Ti₃AlC₂(0001) (P6₃/mmc) deposited on RbGeI₃(100) (Pm3̄m)
functional: ML-r2SCAN+rVV10 with HSE06 band edges
remark: this method failed a lab check
p-type barrier height: -0.13 eV

Pm-3n Mo3Si(100) on Cmcm La3TaO7(100)
functional: ML-r2SCAN+rVV10 with HSE06 band edges
remark: this method failed a lab check
p-type barrier height: 3.68 eV

Cu(110) (Fm3̄m) deposited on GaPO₄(101̄2) (P3₁21), coincidence cell 2
functional: ML-r2SCAN+rVV10 with HSE06 band edges
remark: this method failed a lab check
p-type barrier height: 4.62 eV

Zn(0001) (P6₃/mmc) deposited on SrY₂O₄(100) (Pnma)
functional: ML-r2SCAN+rVV10 with HSE06 band edges
remark: this method failed a lab check
p-type barrier height: 2.93 eV

BaNbO₃(110) (Pm3̄m) deposited on GaF₃(101̄4) (R3̄c)
functional: ML-r2SCAN+rVV10 with HSE06 band edges
remark: this method failed a lab check
p-type barrier height: 6.96 eV

P42/mnm IrO2(100) on P63mc CdS(0001)A, fit 3
functional: ML-r2SCAN+rVV10 with HSE06 band edges
remark: this method failed a lab check
p-type barrier height: 1.42 eV

Cu(111) (Fm3̄m) deposited on LaSF(001) (P4/nmm)
functional: ML-r2SCAN+rVV10 with HSE06 band edges
remark: this method failed a lab check
p-type barrier height: 2.49 eV

ZrSi₂(010) (Cmcm) deposited on Li₂Te(111) (Fm3̄m), coincidence cell 3
functional: ML-r2SCAN+rVV10 with HSE06 band edges
remark: this method failed a lab check
p-type barrier height: 2.10 eV

Ru₂Si(001) (Pnma) deposited on Nd₂O₂S(0001) (P3̄m1)
functional: ML-r2SCAN+rVV10 with HSE06 band edges
remark: this method failed a lab check; 4f levels left out
p-type barrier height: 2.53 eV

HoHg(100) (Pm3̄m) deposited on Bi₂O₃(010) (P2₁/c)
functional: ML-r2SCAN+rVV10 with HSE06 band edges
remark: this method failed a lab check; 4f levels left out
p-type barrier height: 2.26 eV

Fm-3m Cu(100) on C2221 BaNb2O6(021)
functional: ML-r2SCAN+rVV10 with HSE06 band edges
remark: this method failed a lab check
p-type barrier height: 3.90 eV

YB₁₂(100) (Fm3̄m) deposited on Ba₃In₂O₆(001) (I4/mmm)
functional: ML-r2SCAN+rVV10 with HSE06 band edges
remark: this method failed a lab check
p-type barrier height: 2.54 eV

I-4 Zr3Te(100) on R3m MoS2(0001)
functional: ML-r2SCAN+rVV10 with HSE06 band edges
remark: this method failed a lab check
p-type barrier height: 0.81 eV

Ag(111) (Fm3̄m) deposited on Bi₂Se₃(0001) (R3̄m)
functional: ML-r2SCAN+rVV10 with HSE06 band edges
remark: this method failed a lab check
p-type barrier height: 1.18 eV

NbTe₂(101̄) (C2/m) deposited on SrTiO₃(100) (Pm3̄m)
functional: ML-r2SCAN+rVV10 with HSE06 band edges
remark: this method failed a lab check
p-type barrier height: 2.01 eV

P-62m Pd2Ge(11-21) on Pnma SrCaSi(001)
functional: ML-r2SCAN+rVV10 with HSE06 band edges
remark: this method failed a lab check
p-type barrier height: 0.25 eV

Zn(0001) (P6₃/mmc) deposited on SrHfO₃(001) (Pnma)
functional: ML-r2SCAN+rVV10 with HSE06 band edges
remark: this method failed a lab check
p-type barrier height: 4.01 eV

AuZn(100) (Pm3̄m) deposited on SiO₂(100) (I4̄2d)
functional: ML-r2SCAN+rVV10 with HSE06 band edges
remark: this method failed a lab check
p-type barrier height: 4.66 eV

TiW(111) (Fd3̄m) [bcc (111)] deposited on Si₂CN₄(100) (Aea2)
functional: ML-r2SCAN+rVV10 with HSE06 band edges
remark: this method failed a lab check
p-type barrier height: 3.12 eV

Fm-3m ScSe(100) on Fdd2 PtF4(010)
functional: ML-r2SCAN+rVV10 with HSE06 band edges
remark: this method failed a lab check
p-type barrier height: 2.31 eV

Pt(111) (Fm3̄m) deposited on BeSiN₂(010) (Pna2₁), coincidence cell 3
functional: ML-r2SCAN+rVV10 with HSE06 band edges
remark: this method failed a lab check
p-type barrier height: 2.58 eV

Na(110) (Im3̄m) deposited on SnS(100) (Pnma)
functional: ML-r2SCAN+rVV10 with HSE06 band edges
remark: this method failed a lab check
p-type barrier height: 1.24 eV

MoP(101̄0) (P6̄m2) deposited on Sc₂S₃(001) (Fddd)
functional: ML-r2SCAN+rVV10 with HSE06 band edges
remark: this method failed a lab check
p-type barrier height: 1.46 eV

NbIr₃(110) (Pm3̄m) deposited on LaSF(001) (P4/nmm)
functional: ML-r2SCAN+rVV10 with HSE06 band edges
remark: this method failed a lab check
p-type barrier height: 2.32 eV